crystal; symmetry; functional; σ_abs/V for a small spherical nanoparticle in water at λ = 400–700 nm [μm²/μm³]
Mn2CoAl; P4mm; ML-r2SCAN; 11.6
Pd2Ni6Ta4Sc3Ca; P4/mmm; ML-r2SCAN; 14.8
Ga3AgY4; P4/mmm; ML-r2SCAN; 14.8
Mo4Ag9; P-43m; ML-r2SCAN; 13.0
SnTa3C2; P6_3/mmc; ML-r2SCAN; 14.9
PdY4SeTe2; Imm2; ML-r2SCAN; 14.9
Sn4Hf3AgRh2; P-4m2; ML-r2SCAN; 12.6
SnNiRhMg; F-43m; ML-r2SCAN; 20.9